| Crystal | Space group | Functional | 44 component of the elastic stiffness tensor in Voigt notation [GPa] |
|---|---|---|---|
| V₃Cr₂Mo₂W₄ | P4̄m2 | ML-r²SCAN | 94.9 |
| CaGeWO₆ | Cc | ML-r²SCAN+U | 49.9 |
| BaGd₂O₄ | Fd3̄m | ML-r²SCAN | 47.1 |
| Mg₂BaIrO₆ | C2 | ML-r²SCAN | 54.3 |
| Pr₂Bi₁₄SeS₃O₂₄ | C2/c | ML-r²SCAN | 24.7 |
| CdPb₂As₂ | R3̄m | ML-r²SCAN | 22.1 |
| RaZrO₃ | Imma | ML-r²SCAN | 90.9 |
| C17H15BrO | P21 | ML-r²SCAN+rVV10 | 4.9 |
| Ba₃La₃Si₄ | Amm2 | ML-r²SCAN | 21.8 |
| Ba₂CaO₃ | P3̄m1 | ML-r²SCAN | 43.3 |
| Zr₂FeZnBi₂ | I4̄2d | ML-r²SCAN | 43.3 |
| NiRuPtSe6 | Imm2 | ML-r²SCAN+rVV10 | 36.4 |
| Ac(SO₄)(OH) | P2₁/c | ML-r²SCAN | 28.6 |
| CaNiCuAs₂ | I4̄m2 | ML-r²SCAN | 43.4 |
| Mg₃Mn₃Mo₂Ru₄O₁₈ | P2₁/c | ML-r²SCAN+U | 75.2 |
| TbZn₂ | Imma | ML-r²SCAN | 44.5 |
| ordered Hf₁.₅Ti₁.₅Al | Pmmm | ML-r²SCAN | 93.0 |
| CrPdAl₂ | Fm3̄m | ML-r²SCAN | 110.5 |
| Y₂Sb₄Ag₃Al | Cm | ML-r²SCAN | 26.1 |
| Y3Mg2N | Cmmm | ML-r²SCAN | 45.8 |
| BaSrAuGe₃ | Fmmm | ML-r²SCAN | 27.3 |
| Cu₂InGeTe₂O₂ | C2 | ML-r²SCAN+rVV10 | 22.5 |
| Al2HRu9Au4 | P-4m2 | ML-r²SCAN | 93.6 |
| TiMn2AlC2 | P63/mmc | ML-r²SCAN | 119.9 |
| Ni₂MoBi | P4mm | ML-r²SCAN | 21.8 |
| SrPd₃Pt₂ | P6/mmm | ML-r²SCAN | 59.1 |
| HfTi2Al | Ccc2 | ML-r²SCAN | 61.0 |
| Sc₆CoTe₂ | P6̄2m | ML-r²SCAN | 52.8 |
| La₂Al₃PdP₄ | P4̄m2 | ML-r²SCAN | 38.0 |
| PtAsSb | P2₁3 | ML-r²SCAN | 66.8 |
| Sr2ZrTe4 | Pbam | ML-r²SCAN+rVV10 | 20.6 |
| PdInZn₆ | P4/mmm | ML-r²SCAN | 30.6 |